Formula & Symmetry & Method & Ideal solar cell efficiency η (thickness L = 0.5 μm, direct absorption) [%] \\
\hline
Cd1 I8 Mn3 & R-3m, rhombohedral & ML-r²SCAN+U+rVV10 shifted to the HSE06 gap & 1 \\
NaSb(AsO4)2 & C2/m & ML-r²SCAN shifted to the HSE06 gap & 0 \\